Learned estimates of DFT results for possibly hypothetical materials (not first-principles results):

Q: What does ML-DFT-r2SCAN give for GaIrPd (space group C2/m)?
A: The abs. cross section per particle volume (small sphere in water, 700–1350 nm) is 4.44 μm²/μm³.